This document contains no calculations or measurements, only machine-learned estimates of what each named method would give. Some random noise has been added.

System: CrB-structured NbB(111) covered first with N at a dose of 4.9e14 cm^-2 and then with RuAl(110) (remark: not checked against measurements); functional: surrogate r2SCAN; relaxed interfacial work of separation: 3.19 J/m2.
At the surrogate r2SCAN level, the bulk-to-interface segregation energy for the Ru2Si/SiGe(100) heterointerface hosting a single Mn interstitial (remark: an idealized interface) is -2.6 eV.
Modelling the Cr(110)/VSi-ended A15-structured V3Si(001) stack with 1.4e15 S atoms per square centimetre between the layers (remark: this method has passed no lab check, and failed one on pairs that react) with surrogate r2SCAN+rVV10, one finds that the interfacial work of separation is 1.98 J/m2.
The value we adopt for the surrogate HSE06 pairing energy (neutral pair from neutral constituents, positive = bound) of a gallium atom occupying a silicon lattice site complexed with interstitial hafnium (Ga_Si–Hf_i) in zinc-blende Si0.5Ge0.5 (an ordered alloy) is 1.6 eV.
